Estimated by a model fitted to DFT

2H-MoS2, Br_S-C_S associate by ML-predicted HSE06 => binding energy (positive if they attract) (Br_S(+1) + C_S(-2) → Br_S–C_S(-1)) 1.02 eV